Machine-learning estimates, not calculations

rutile germania, nearest-neighbor Cuᵢ–N_O pair
functional: ML-estimated hybrid DFT (HSE06)
binding energy of the complex (positive means attraction) for neutral pair from neutral constituents: 2.61 eV

2H-molybdenum disulphide, nearest-neighbor Cᵢ–O_S pair
functional: surrogate hybrid DFT (HSE06)
binding energy of the complex (positive means attraction) for EF = Ev + Eg/2: 0.86 eV

hafnia (HfO₂) in Pca2₁, #29, interstitial vanadium paired with a Mg substitutional on Hf
functional: ML-estimated hybrid DFT (HSE06)
binding energy of the complex (positive means attraction) for (Mg_Hf-vanadiumᵢ) (q = -4) from Mg_Hf (q = -2) + vanadiumᵢ (q = -2): -0.3 eV

zinc-blende GeSi, nearest-neighbor Sn_Ge–Au_Ge pair, alloy in an ordered configuration
functional: estimated hybrid DFT (HSE06)
binding energy of the complex (positive means attraction) for (Au_Ge-Sn_Ge) (q = -1) from Au_Ge (q = -1) + Sn_Ge (q = 0): 0.15 eV